Approximate values: calculated results with some random noise added.

Entry for interstitial Cl diffusion in O2 Ti1 (P42/mnm, No. 136, rutile, singly negative) (remark: r2SCAN's barrier changed by +0.42 eV from the smaller supercell to the larger, so it may not be converged in the cell's size; In r2SCAN another form that isn't compact lies up to 0.5 eV below the one that the barrier counts from): approximate r²SCAN migration barrier (in all three dimensions) = 1.72 eV.
The approximate r²SCAN number for the migration barrier (in all three dimensions) of In migration by the vacancy mechanism in TiO2 (P42/mnm, rutile, on Ti's site, paired with a vacancy of Ti, charge -5) (remark: The guest and the vacancy have formal charges of one sign, so they may repel, and be kept together only by the definition) is about 1.71 eV.
The approximate r²SCAN prediction for the migration barrier (in all three dimensions) of vanadium migration by the interstitial mechanism in GaP (F-43m, zinc-blende, charge 0, unpaired electrons: 5) is 0.9 eV.
System: interstitial F diffusion in Ga1 P1 (F-43m, No. 216, zinc-blende, singly negative); functional: approximate r²SCAN; migration barrier (in all three dimensions): 1.65 eV.
The short answer is that the approximate r²SCAN migration barrier (along [1 0 0]) for vacancy-assisted diffusion of substitutional Ru on Ni sites in Ni1 Si1 (Pnma, No. 62, orthorhombic) is 3.01 eV.
For interstitial He diffusion in O2 Ti1 (P42/mnm, No. 136, rutile, net charge 0), the migration barrier (along [0 0 1]) at the approximate HSE level of theory is about 0.1 eV.
Going by approximate HSE, the migration barrier (along [0 0 1]) for interstitial As diffusion in Hf1 O2 (Pca21, No. 29, polar orthorhombic, net charge +5) should be about 2.3 eV.
The approximate HSE migration barrier (along [0 1 0]) for Cr migration by the interstitial mechanism in Al2O3 (C2/m, θ-phase, charge 0, unpaired electrons: 4) is 0.70 eV.
